I-42d CuBS2(103) on Fm-3m K2PdCl6(100) was studied in ML-r2SCAN+rVV10 (remark: this method failed a lab check), where its work of separation equals 0.30 J/m². Within ML-r2SCAN+rVV10, the I-42m Zr3GeO8(101)/Cmc21 Si2N2O(110) interface (remark: this method failed a lab check) is found to have a work of separation of 2.56 J/m². the I4/mmm In(101)/R-3m Bi3Se4(0001) interface was studied in ML-r2SCAN+rVV10 (remark: this method failed a lab check), where its work of separation equals 0.58 J/m². Fm-3m ScSe(100) on R-3m RbTmS2(10-14) was studied in ML-r2SCAN+rVV10 (remark: this method failed a lab check), where its work of separation equals 0.60 J/m². Within ML-r2SCAN+rVV10, the I4/mmm Sr4As2O(101)/F-43m InAs(111)A interface (remark: this method failed a lab check) is found to have a work of separation of 1.17 J/m². the Fm-3m YH2(110)/R-3m BaGeF6(01-12) interface was studied in ML-r2SCAN+rVV10 (remark: this method failed a lab check), where its work of separation equals 1.04 J/m². the Fm-3m K2S(110)/R-3m CuCrO2(1-102) interface was studied in ML-r2SCAN+rVV10 (remark: this method failed a lab check), where its work of separation equals 0.80 J/m². Within ML-r2SCAN+rVV10, Fm-3m Pt(111) on Fm-3m PbSe(100) (remark: this method failed a lab check) is found to have a work of separation of 1.65 J/m². Within ML-r2SCAN+rVV10, R-3c GaF3(01-12) on Pnma LaRhO3(001) (remark: this method failed a lab check) is found to have a work of separation of 2.06 J/m². the I-42d CuAlTe2(110)/P63/mmc Tl(0001) interface was studied in ML-r2SCAN+rVV10 (remark: this method failed a lab check), where its work of separation equals 0.63 J/m². Within ML-r2SCAN+rVV10, the Fd-3m C(110)/Cmc21 Si2N2O(110) interface (remark: this method failed a lab check) is found to have a work of separation of 2.18 J/m². Within ML-r2SCAN+rVV10, the P4/mmm CoPt(001)/Fm-3m CdF2(110) interface (remark: this method failed a lab check) is found to have a work of separation of 1.51 J/m². the Fm-3m CoSi2(110)/I4/mmm SnF4(001) interface was studied in ML-r2SCAN+rVV10 (remark: this method failed a lab check), where its work of separation equals 0.66 J/m². Within ML-r2SCAN+rVV10, the P-3m1 La2O2S(0001)/R-3c AlF3(11-20) interface (remark: this method failed a lab check) is found to have a work of separation of 1.08 J/m². Within ML-r2SCAN+rVV10, the P42/mnm MnO2(101)/Fd-3m Ge(110) interface, coincidence cell 3 (remark: this method failed a lab check) is found to have a work of separation of 1.92 J/m². the Cmcm ZrGe2(010)/Fm-3m Au(100) interface was studied in ML-r2SCAN+rVV10 (remark: this method failed a lab check), where its work of separation equals 2.69 J/m². the P63/mmc AlTi4N3(0001)/Cmc21 WP2(111) interface was studied in ML-r2SCAN+rVV10 (remark: this method failed a lab check), where its work of separation equals 4.51 J/m². Within ML-r2SCAN+rVV10, P63/mmc TlInS2(0001) on R-3 ZnGeO3(0001) (remark: this method failed a lab check) is found to have a work of separation of 0.45 J/m². Within ML-r2SCAN+rVV10, the I4/mmm TiAl3(112)/Fm-3m VN(100) interface (remark: this method failed a lab check) is found to have a work of separation of 2.18 J/m². Within ML-r2SCAN+rVV10, I4/mmm Pt2Si(101) on F-43m ScNiSb(110) (remark: this method failed a lab check) is found to have a work of separation of 2.46 J/m². the Fm-3m CdF2(110)/R-3 CaPtF6(01-12) interface was studied in ML-r2SCAN+rVV10 (remark: this method failed a lab check), where its work of separation equals 0.68 J/m². Within ML-r2SCAN+rVV10, the Im-3m Li(110)/Pmc21 AlInN2(010) [wurtzite (10-10)] interface (remark: this method failed a lab check) is found to have a work of separation of 2.28 J/m². the Fddd Sc2Se3(001)/I4/mcm TlInSe2(110) interface was studied in ML-r2SCAN+rVV10 (remark: this method failed a lab check), where its work of separation equals 0.42 J/m². Within ML-r2SCAN+rVV10, the P-3m1 TiSe2(0001)/P4/mcc VTe4(100) interface (remark: this method failed a lab check) is found to have a work of separation of 0.27 J/m². Fm-3m KCl(100) on I4/mcm SrS2(112) was studied in ML-r2SCAN+rVV10 (remark: this method failed a lab check), where its work of separation equals 0.41 J/m². the P6/mmm LaZn5(0001)/R-3 ZnGeO3(0001) interface was studied in ML-r2SCAN+rVV10 (remark: this method failed a lab check), where its work of separation equals 1.49 J/m². the P63/mmc Ti(0001)/Fm-3m SrCl2(111) interface was studied in ML-r2SCAN+rVV10 (remark: this method failed a lab check), where its work of separation equals 0.81 J/m². Within ML-r2SCAN+rVV10, the Fm-3m Ag(111)/Pn-3m Ag2O(110) interface (remark: this method failed a lab check) is found to have a work of separation of 1.63 J/m². the P63/mmc Ti3AlC2(0001)/P-3m1 La2O3(0001) interface was studied in ML-r2SCAN+rVV10 (remark: this method failed a lab check), where its work of separation equals 2.18 J/m². the P4/nmm BiOCl(001)/R-3m YOF(0001) interface was studied in ML-r2SCAN+rVV10 (remark: this method failed a lab check), where its work of separation equals 0.27 J/m². Within ML-r2SCAN+rVV10, the F-43m GaAs(110)/Cmcm ScGe2(010) interface (remark: this method failed a lab check) is found to have a work of separation of 1.52 J/m². Pm-3m ScPt(110) on Fm-3m Al(100) was studied in ML-r2SCAN+rVV10 (remark: this method failed a lab check), where its work of separation equals 2.49 J/m².